* SiNi2Mo2P (space group R3m): ML-r2SCAN meta-GGA interband ε2 at 1.25 eV 26.9
* KInSiTe4 (space group I222, #23): ML-r2SCAN meta-GGA mh* (DOS) 1.57 m_0
* hexagonal Ti(0001)/tetragonal Ta2Si(112), fit 2: ML-r2SCAN+rVV10 Φ(Ti) − Φ(Ta2Si) 0.62 eV
* Ni15Pu2O14PF4 (space group Pm, #6): ML-r2SCAN meta-GGA Young's modulus E 164 GPa